# ML estimates for known or invented materials

ML-r²SCAN+rVV10 with HSE06 band edges run on ZnTe(110) covered by ThRh3(111) (remark: this method failed a lab check) finished: n-type barrier height = 1.01 eV